Machine-learning estimates, not calculations

{"compound": "P6222 TaGe2(10-10) on Pm-3m TlBr(110)", "method": "ML-predicted r²SCAN+rVV10", "remark": "this method failed a lab check: work of separation", "interface separation energy [J/m^2]": 1.15}
{"compound": "Cmc21 Sr2Nb2O7(010) on F-43m TiPtGe(100)", "method": "ML-predicted r²SCAN+rVV10", "interface separation energy [J/m^2]": 0.86}
{"compound": "film of cubic Mo3Ge(100) on tetragonal ZrSiSe(001)", "method": "ML-predicted r²SCAN+rVV10", "interface separation energy [J/m^2]": 1.67}
{"compound": "film of cubic Co2MnGa(110) on tetragonal AgIn5Se8(001)", "method": "ML-predicted r²SCAN+rVV10", "remark": "this method failed a lab check: work of separation", "interface separation energy [J/m^2]": 1.32}
{"compound": "C2/m NbAs2(001) on R-3c Al2O3(01-12)", "method": "ML-predicted r²SCAN+rVV10", "remark": "this method failed a lab check: work of separation", "interface separation energy [J/m^2]": 1.82}
{"compound": "film of fcc Cu(100) on cubic MgAg(111)", "method": "ML-predicted r²SCAN+rVV10", "interface separation energy [J/m^2]": 2.45}
{"compound": "film of C15 ZrW2(111) on fcc Cu(111)", "method": "ML-predicted r²SCAN+rVV10", "interface separation energy [J/m^2]": 4.17}
{"compound": "film of L12 CuAu3(100) on rhombohedral In6WO12(11-20)", "method": "ML-predicted r²SCAN+rVV10", "remark": "this method failed a lab check: work of separation", "interface separation energy [J/m^2]": 1.29}
{"compound": "film of tetragonal MoO2(001) on fcc Pt(100)", "method": "ML-predicted r²SCAN+rVV10", "interface separation energy [J/m^2]": 2.17}
{"compound": "film of cubic YPd3(110) on orthorhombic PdS2(001)", "method": "ML-predicted r²SCAN+rVV10", "remark": "this method failed a lab check: work of separation", "interface separation energy [J/m^2]": 1.52}
{"compound": "film of fcc Pt(111) on tetragonal CuInS2(101)", "method": "ML-predicted r²SCAN+rVV10", "remark": "this method failed a lab check: work of separation", "interface separation energy [J/m^2]": 1.69}
{"compound": "film of columbite MgNb2O6(100) on perovskite LaRhO3(110)", "method": "ML-predicted r²SCAN+rVV10", "interface separation energy [J/m^2]": 2.58}
{"compound": "P42/n Zr3Si(110) on F-43m AlP(110)", "method": "ML-predicted r²SCAN+rVV10", "remark": "this method failed a lab check: work of separation", "interface separation energy [J/m^2]": 2.71}
{"compound": "P-3m1 PtTe2(0001) on F-43m CdS(111)A", "method": "ML-predicted r²SCAN+rVV10", "remark": "this method failed a lab check: work of separation", "interface separation energy [J/m^2]": 0.43}
{"compound": "Pm-3m LuPd(110) on I4/mmm Sr4As2O(001)", "method": "ML-predicted r²SCAN+rVV10", "remark": "this method failed a lab check: work of separation", "interface separation energy [J/m^2]": 1.4}
{"compound": "film of fcc Co(100) on chalcopyrite AgInTe2(110)", "method": "ML-predicted r²SCAN+rVV10", "remark": "this method failed a lab check: work of separation", "interface separation energy [J/m^2]": 1.91}